Machine-learning estimates, not calculations

{"formula": "film of cubic LaRh2 (100) on cubic LaMg2 (100)", "xc": "estimated r²SCAN+rVV10", "ideal work of separation (W_sep) [J m⁻²]": 2.96}
{"formula": "film of rhombohedral iridium trifluoride (10-11) on cubic calcium oxide (100)", "xc": "estimated r²SCAN+rVV10", "ideal work of separation (W_sep) [J m⁻²]": 1.75}